# Neural-network predictions for known or invented materials (not simulated directly)

When V2Pd8Al (space group C2/m) is calculated with ML-DFT-r2SCAN, the bulk modulus B is 176 GPa. When TiGeO4 (space group Cmmm, orthorhombic) is calculated with ML-r2SCANh, the ε∞ is 5.00. We ran ML-DFT-r2SCAN on the lanthanum scandium oxide La3ScO6 (space group Cmc2_1, orthorhombic) and found that its bulk modulus B is 116 GPa. When amorphous Ge56Si26Sc18 oxynitride with 26% N is calculated with ML-DFT-r2SCAN (remark: a learned potential made the glass), the static relative permittivity εr is 9.4.